Machine-learned estimates follow: all values approximate what the named method would give, and none is a calculation or measurement. Some random noise has been added.

What does ML-predicted r²SCAN+rVV10 give for the relaxed work of separation of the In (101)-on-V-terminated VB2 (0001) interface carrying 4.3 carbon atoms per square nanometre (remark: this method has passed no lab check, and failed one on pairs that react)? 2.1 J/m2.
For Ru (0001) on Nb2O5 (111) with 4.0 atoms/nm² of phosphorus where the two meet (remark: this method failed a lab check: a work of adhesion's change between two substrates), we find the ML-predicted r²SCAN+rVV10 impurity-modified work of separation to be 0.32 J/m2.
The short answer is that the ML-predicted r²SCAN+rVV10 interfacial work of separation for Au (001) in contact with TaC (001) across an interface containing sulfur at an areal density of 3.8 nm^-2 (remark: this method has passed no lab check, and failed one on pairs that react) is 1.1 J/m2.
The ML-predicted r2SCAN interfacial work of separation for TiN (001) bonded to rock salt-type TaN (001) with nitrogen at 0.39 monolayer coverage in between (remark: not checked against measurements) is 1.3 J/m2.
Modelling a layer of Ag (001) on a substrate of IrO2 (101) with 8.2e14 atoms/cm² of phosphorus sandwiched between them (remark: not checked against measurements) with ML-predicted r2SCAN, one finds that the relaxed work of separation is 1.1 J/m2.
Evaluating the interfacial work of separation for Ce (111) bonded to C54-type TiSi2 (111) with phosphorus at 1.14 monolayer coverage in between (remark: this method has passed no lab check, and failed one on pairs that react) with ML-predicted r²SCAN+rVV10 gives about 0.85 J/m2.
Evaluating the relaxed work of separation (impurity left on the energetically preferred surface) for the Mo (110)/tetragonal zirconia-type HfO2 (001) stack with 11.0 atoms of hydrogen per square nanometre between the layers (remark: this method failed a lab check: a work of adhesion's change between two substrates) with ML-predicted r²SCAN+rVV10 gives about 0.9 J/m2.
System: Rh (111) deposited over an amount of titanium equivalent to 0.59 ML on TiSi (110) (remark: this method has passed no lab check, and failed one on pairs that react); functional: ML-predicted r²SCAN+rVV10; relaxed work of adhesion: 3.4 J/m2.
At the ML-predicted r2SCAN level, the relaxed work of separation for Au (111) on TiN (001) with chlorine impurities at 5.6e14 cm⁻² where the two meet (remark: not checked against measurements) is 0.00 J/m2.
In the ML-predicted r2SCAN description of the Au (111)/zinc blende-type SiC (110) junction incorporating 10.7 atoms of hydrogen per square nanometre (remark: not checked against measurements), the relaxed interfacial work of separation is about 0.0 J/m2.
The ML-predicted r²SCAN+rVV10 data give the relaxed work of separation (impurity left on the energetically preferred surface) for Sn (100) deposited over zirconium at a coverage of 0.83 ML on KCl (001) (remark: this method failed a lab check: a work of adhesion's change between two substrates) as 0.39 J/m2.
Property: work of separation (relaxed, with the impurity staying on whichever surface gives the lower energy); system: Sn (100)/AlF3 (11-20) with 7.7 atoms/nm² of chlorine between film and substrate (remark: not checked against measurements); ML-predicted r2SCAN value: about 0.2 J/m2.
